| crystal | space group | theory | perceptual lightness L* |
|---|---|---|---|
| Zn9Al5Mg2La | P3m1 | ML-r2SCAN | 90.1 |
| YRhSb | P21/c | ML-r2SCAN+rVV10 | 73.2 |
| Ga2InPd6 | P-1 | ML-r2SCAN | 79.4 |
| GaCuTi6 | P3m1 | ML-r2SCAN | 79.2 |
| Mg2NbSrO8 | R-3m | ML-r2SCAN+U | 34.9 |
| Ga6ZnCu5 | Immm | ML-r2SCAN | 90.6 |
| LaNi3B2 | P6422 | ML-r2SCAN | 77.0 |
| YSi2Sb4Pd11Pt2 | Pm | ML-r2SCAN | 78.0 |
| Cu7Y3B2 | P63/mmc | ML-r2SCAN | 79.2 |
| PdMg4Ga5 | P4/mmm | ML-r2SCAN | 89.8 |
| Rh3Hf2Sc | P4/mmm | ML-r2SCAN | 68.6 |
| Zr2MgAl3 | P2 | ML-r2SCAN | 78.0 |
| Al6Rh5Ge | Immm | ML-r2SCAN | 76.1 |
| Co2Fe2MnMg2Lu | R-3m | ML-r2SCAN | 78.8 |
| Sn3GaRh4Sr2 | P-4m2 | ML-r2SCAN | 79.7 |
| Sc3AsOS | P21/m | ML-r2SCAN | 57.4 |
| Sn5Zn | P-1 | ML-r2SCAN | 92.1 |
| SnCo3GaIn5Mg2Y3 | Amm2 | ML-r2SCAN | 79.2 |
| Al20Cr2Zr | Fd-3m | ML-r2SCAN | 86.0 |
| USbAs | P4/nmm | ML-r2SCAN | 75.3 |
| Ca2IrAu3As4 | P-4m2 | ML-r2SCAN | 72.5 |
| TaNb3Se8 | Pmm2 | ML-r2SCAN+rVV10 | 64.1 |
| Pt4Fe2Sb | C2/m | ML-r2SCAN | 81.0 |
| Rh3Ti2Hf | P4bm | ML-r2SCAN | 75.3 |